| crystal | symmetry | case | theory | remark | result |
|---|---|---|---|---|---|
| Nd8V7O24 | P-1 | - | ML-r2SCAN+U | - | formation enthalpy -3.26 eV/atom |
| Y9ScIn4S21 | R3 | - | ML-DFT (r2SCAN) | - | formation enthalpy -1.90 eV/atom |
| Si0.5Ge0.5/Si0.75Ge0.25 interface grown on Si(001) | - | - | ML-HSE06 + spin-orbit coupling | this method failed a lab check | valence band step from Si0.75Ge0.25 to Si0.5Ge0.5 0.26 eV |
| Cd16CoLa2 | R3m | Co/Cd site exchange, charge: 0 | ML-DFT (r2SCAN) | - | defect formation energy E_form of a closely spaced antisite pair 0.02 eV |
| RaS4TlV | P21/m | - | ML-hybrid DFT (HSE06) | - | estimated Eg 2.48 eV |
| MgAu8Zn2 | Immm | - | ML-DFT (r2SCAN) | - | B0 126 GPa |
| glassy 89.5SiO2-10.5Bi2O3 (mol%) | - | - | ML-r2SCAN+rVV10 | a learned potential made the glass | energy of formation ΔEf -2.72 eV/atom |
| Y2IrAlH12 | R3m | - | ML-DFT (r2SCAN) | - | estimated Eg 2.84 eV |
| InAs0.5P0.5/AlSb interface grown on InP(001) | - | - | ML-HSE06 + spin-orbit coupling | this method failed a lab check | valence band step from AlSb to InAs0.5P0.5 -0.60 eV |
| Mg5IrAg | P4/mmm | (001) surface | ML-DFT (r2SCAN) | - | WF 3.39 eV |
| glassy 61.2WO3-17.6Bi2O3-21.2MgO (mol%) | - | - | ML-DFT (r2SCAN) | a learned potential made the glass | static dielectric constant 14.6 |
| Si2Sn4Se3S6 | R-3m | (01-18) surface | ML-r2SCAN+rVV10 | - | surface energy per unit area 0.22 J m-2 |
| K2CuCrS4 | C2/c | - | ML-r2SCAN+rVV10 | - | formation enthalpy -0.96 eV/atom |
| amorphous Ge56Si20Nb11Sb13 | - | - | ML-DFT (r2SCAN) | a learned potential made the glass | static dielectric constant 22.8 |
| Tc2Co6C | Pmmm | (201) surface | ML-DFT (r2SCAN) | - | surface energy per unit area 2.35 J m-2 |
| Ba2SrTe3 | P-3m1 | - | ML-hybrid DFT (HSE06) | - | optical dielectric constant 5.32 |
| NaTaO3/LaScO3 interface grown on PbSnO3(001) | - | - | an ML model of a dielectric-dependent hybrid + spin-orbit coupling | this method failed a lab check | conduction band step from NaTaO3 to LaScO3 2.15 eV |
| In0.5Al0.4375Ga0.0625As/AlAs interface grown on InP(110) | - | - | ML-HSE06 + spin-orbit coupling | this method failed a lab check | conduction band step from In0.5Al0.4375Ga0.0625As to AlAs 0.30 eV |
| Hf3P3Pd4 (2 0 1) | Pnma | - | ML-DFT (r2SCAN) | - | surface energy per unit area 1.65 J m-2 |
| AlAu12B8O21Si2Ti28 (0 0 1) | P-1 | - | an ML model of the study of adsorption in HSE06 (starting from r2SCAN's structures) | - | hydrogen adsorption energy calculated with the HSE06 hybrid functional -0.46 eV |
| YRh2/Ge(100) | - | - | ML-DFT (r2SCAN) | - | interfacial energy per unit area (γ_int) 0.01 J m-2 |
| CuSe3SnY | Cmcm | 300 K | ML-r2SCAN+rVV10 | - | phonon thermal conductivity of the isotopically pure crystal 0.94 W/m-K |
| ZrPd3/Si(110) | - | - | ML-DFT (r2SCAN) | - | interfacial energy per unit area (γ_int) 0.69 J m-2 |
| AgCoPY | P4/nmm | - | ML-DFT (r2SCAN) | - | rigidity modulus 44.7 GPa |